Surrogate-model predictions

Task: estimate the ML-HSE06 result for a complex of the In-on-Si substitution and substitutional Pd on the C site at nearest-neighbour separation in 4H-SiC in P63mc.
Answer: binding energy (Fermi level at mid-gap) 0.74 eV

Task: estimate the ML-r2SCAN result for Ta interstitial, q = +1 in monoclinic ZrO2.
Answer: long-range migration barrier 2.72 eV

Q: What does estimated HSE06 give for the Ta_Ga-N_i complex in wurtzite GaN?
A: The binding energy (positive if they attract) (Ta_Ga(+1) + N_i(-1) → Ta_Ga–N_i(0)) is 1.86 eV.

Task: estimate the ML-HSE06 result for C on Al's site next to F on As's site in zinc-blende AlAs (remark: shallow levels aren't counted).
Answer: location of ε(+3/+2) above the valence band edge 0.33 eV

Q: What does ML-predicted HSE06 give for the nearest-neighbour pair of Mg occupying one Zr site and Li on the Hf sublattice in Hf0.5Zr0.5O2 in hafnia's polar orthorhombic form, with Hf and Zr in alternate (001) planes?
A: The binding energy for E_F pinned at mid-gap is -0.76 eV.

Q: What does ML-estimated HSE06 give for an interstitial C atom as a nearest neighbour of one C atom in place of a host Al atom in α-Al2O3 (remark: shallow levels aren't counted)?
A: The -1/-3 thermodynamic level (from VBM) is 5.75 eV.

Q: What does estimated HSE06 give for a single Ti atom replacing La paired with Si at a site normally held by La at nearest-neighbour distance in hexagonal La2O3 in P-3m1?
A: The binding energy of the neutral pair is 0.79 eV.

Task: estimate the ML-predicted r2SCAN result for diffusing Al interstitials with charge 0 in BN in P63/mmc (hexagonal).
Answer: hopping barrier for long-range diffusion 0.37 eV

Task: estimate the ML-HSE06 result for In on Hf's site next to interstitial O in monoclinic HfO2 (remark: shallow levels aren't counted).
Answer: distance of the -1/-3 level below the conduction band 2.99 eV

Task: estimate the ML-estimated HSE06 result for a nearest-neighbor pair of Mo on the Ti site and Ag replacing a Ti atom in anatase TiO2 (remark: shallow levels aren't counted).
Answer: location of ε(+3/+2) above the valence band edge 0.56 eV

Task: estimate the ML-predicted r2SCAN result for vacancy-mediated Te diffusion in Cu in Fm-3m (fcc, on Cu's site, paired with a vacancy of Cu).
Answer: migration barrier 0.84 eV

Task: estimate the ML-HSE06 result for a complex of nickel replacing a germanium atom and a missing germanium atom in α-quartz GeO2 in P3121 (remark: shallow levels aren't counted).
Answer: 0/-1 thermodynamic level (from VBM) 2.59 eV

Q: What does ML-predicted HSE06 give for Mg on Zn's site next to interstitial N in zinc-blende ZnS (remark: shallow levels aren't counted)?
A: The +1/0 level relative to the VBM is 0.82 eV.

Task: estimate the ML-estimated HSE06 result for the nearest-neighbour pair of Ca at a site normally held by In and a single Ba atom replacing In in c-In2O3.
Answer: binding energy (positive if they attract) (Fermi level at the conduction band's bottom) -0.35 eV

Task: estimate the ML-predicted HSE06 result for the Br-on-N substitution in the first coordination shell of Li at an interstitial site in wurtzite AlN.
Answer: binding energy of the complex formed via Br_N(0) + Li_i(+1) → Br_N–Li_i(+1) 0.51 eV

Task: estimate the ML-HSE06 result for the Li_La-N_O pair in rhombohedral LaAlO3 in R-3c (remark: shallow levels aren't counted).
Answer: location of ε(-2/-3) above the valence band edge 2.46 eV